Machine-learning estimates, not calculations

Crystal	Theory	Remark	Result
TaSi$_2$ (0001)/Sc$_5$Si$_3$ (0001) interface	ML-predicted r²SCAN+rVV10	-	work of separation per unit area 3.19 J m-2
NbP (001)/Ni$_3$Si (110) interface	ML-predicted r²SCAN+rVV10	-	work of separation per unit area 5.3 J m-2
interface between Zr (0001) and Si-terminated X1 oxyorthosilicate-structured La$_2$SiO$_5$ (010)	ML-predicted r²SCAN+rVV10	this method failed a lab check: a work of adhesion's change between two substrates	interface separation energy 1.61 J m-2
Sr$_2$ZnN$_2$ (001)/MgGeN$_2$ (010) interface	ML-predicted r²SCAN+rVV10	-	work of separation per unit area 1.87 J m-2
LaPb$_3$ (110)/LaZn$_5$ (0001) interface	ML-predicted r²SCAN+rVV10	-	work of separation per unit area 1.86 J m-2
YAg (110)/CuMnAs (001) interface	ML-predicted r²SCAN+rVV10	-	work of separation per unit area 2.95 J m-2
Ir$_2$Si (001)/Ta$_2$AlC (0001) interface	ML-predicted r²SCAN+rVV10	-	work of separation per unit area 5.6 J m-2
BaNbO$_3$ (110)/Ba$_2$CaWO$_6$ (110) interface	ML-predicted r²SCAN+rVV10	this method failed a lab check: work of separation	work of separation per unit area 1.58 J m-2